Crystal & Symmetry & System & Theory & Remark & Result \\
\hline
orthorhombic Pd$_{7}$Sn$_{6}$Ga$_{5}$Pr$_{3}$ & Pnma & - & ML-r²SCAN & - & shear elastic modulus 41.1 GPa \\
CaBe(CO3)2 & C2221 & O vacancy & ML-r2SCAN with HSE06 band edges & further charges may be stable & (0/-1) defect level above the top of the valence band 6.04 eV \\